Surrogate-model predictions

We ran surrogate HSE06 on C at an O site next to N in place of one O atom in hexagonal La2O3 and found that its binding energy (positive if they attract) (C_O(+2) + N_O(-1) → C_O–N_O(+1)) is 2.04 eV.
We ran estimated HSE06 on an extra Li atom between lattice sites adjacent to Re substituting for Ga in zinc-blende GaAs and found that its binding energy for Re_Ga(-1) + Li_i(+1) → Re_Ga–Li_i(0) is 0.49 eV.
When a N atom at an interstitial site beside Y at a Hf site in monoclinic HfO2 is calculated with ML-predicted HSE06, the binding energy of the neutral pair is 2.6 eV.
When a nearest-neighbor pair of Ti substituting for La and substitutional Hf on the Al sublattice in rhombohedral perovskite LaAlO3 is calculated with ML-estimated HSE06, the binding energy (attraction positive) for Hf_Al(+1) + Ti_La(-1) → Hf_Al–Ti_La(0) is 0.56 eV.
When Si on O's site next to interstitial O in monoclinic ZrO2 (space group P21/c) is calculated with ML-HSE06, the binding energy (positive if they attract) (Si_O(+4) + O_i(0) → Si_O–O_i(+4)) is 4.29 eV.
We ran surrogate HSE06 on a complex of hafnium substituting for boron and a niobium atom occupying a boron site in hexagonal BN and found that its energy gain upon Hf_B(+1) + Nb_B(+1) → Hf_B–Nb_B(+2) is 0 eV.
We ran ML-HSE06 on the Zr_Zn-F_i pair in InGaZnO4 (space group P2/m) (an ordered alloy) and found that its E_B (neutral) is 3.15 eV.
When C on O's site next to Sr on Al's site in α-Al2O3 is calculated with ML-estimated HSE06, the complex binding energy, C_O(+6) + Sr_Al(-1) → C_O–Sr_Al(+5) is 5.31 eV.
We ran estimated HSE06 on Ag substituting for Zn next to Lu on the Zn site in wurtzite ZnO and found that its binding energy (positive if they attract) (between neutral defects) is 1.95 eV.
When a nitrogen atom at an interstitial site beside aluminum in place of one carbon atom in 4H-SiC (space group P63mc) is calculated with ML-estimated HSE06, the neutral binding energy is 1.41 eV.
We ran ML-estimated HSE06 on the nearest-neighbour configuration of a single W atom replacing Cu and Na substituting for Cu in cuprite (Cu2O) and found that its neutral binding energy is 0.12 eV.
When As on Si's site next to B on Si's site in diamond cubic Si (space group Fd-3m) is calculated with estimated HSE06, the binding energy of the neutral pair is 1.51 eV.